Neural-network predictions

Calculations on Mn2BaSe3 [Pm, monoclinic] with ML-r2SCAN+rVV10 and PBEsol+U yield a static permittivity of 14.3.
With ML-r²SCAN, we obtain for the MgK2Br4(116) surface [I4/mmm, tetragonal] (from the bulk band edges) an ionization potential of 6.58 eV.